Within ML-HSE06 hybrid DFT, the (100) surface of Bi2OSe2 [P21/c] (from the bulk band edges) is found to have an ionization potential of 5.39 eV.
Within ML-r²SCAN+rVV10 with HSE06 band edges, vanadium at the W position in tungsten sulfoselenide [P3̄m1, No. 164] (in the growth that favours it most) (remark: further charges may be stable) is found to have a formation energy (EF = Eg/2) of -0.21 eV.
Within ML-r2SCAN meta-GGA, BaTe(NbO₄)₂ [P4₂nm, No. 102] is found to have an effective mass of electrons of 1.78 mₑ.
Within ML-r²SCAN+U, V3Si2P4O21 [C222] is found to have an E_f of -2.49 eV atom⁻¹.